{"compound": "orthorhombic Al4CoLa", "space_group": "No. 51", "method": "ML-r2SCAN", "logarithmic volume derivative of the magnetic moment": 4.8}
{"compound": "monoclinic Au2Mg4Pd3", "space_group": "No. 12", "method": "ML-r2SCAN", "R at λ = 550 nm [%]": 63}
{"compound": "MnScIrAl", "space_group": "F-43m", "method": "ML-r2SCAN", "Im ε_inter at ħω = 5 eV": 11}
{"compound": "orthorhombic Al2Be3GeTa8", "space_group": "No. 47", "method": "ML-r2SCAN", "E [GPa]": 261}
{"compound": "triclinic As2CaO7Sr", "space_group": "No. 2", "method": "ML-r2SCAN shifted to the HSE06 gap", "direct absorption onset at α = 10 μm⁻¹ [eV]": 6.7}
{"compound": "ZnAl2Te3O", "space_group": "P1", "method": "ML-r2SCAN+rVV10 and r2SCAN", "highest transverse thin-film piezoelectric coefficient e31,f [C/m2]": 0.23}
{"compound": "monoclinic Cl6In2NpTl", "space_group": "No. 12", "method": "ML-r2SCAN+rVV10", "energy difference from the first conduction band to the next with the same spin [eV]": 0.1}
{"compound": "triclinic Au2RbS3Se3SiTe4", "space_group": "No. 2", "method": "ML-r2SCAN+rVV10", "spacing of the two lowest CBs [eV]": 0.4}
{"compound": "cubic Cs2F6RbTl", "space_group": "No. 225", "method": "ML-r2SCAN", "spacing of the two lowest CBs [eV]": 3.8}
{"compound": "C6H16N2S4W", "space_group": "P-1", "method": "ML-r2SCAN+rVV10", "bulk modulus [GPa]": 13}
{"compound": "tetragonal NbRh4W5", "space_group": "No. 123", "method": "ML-r2SCAN", "Im ε_inter at ħω = 1.5 eV": 39}
{"compound": "tetragonal ordered ZnSi0.4Ge0.6As2", "space_group": "No. 122", "system": "(110) face, from the bulk band edges", "method": "ML-HSE06", "electron affinity (EA) [eV]": 4.1}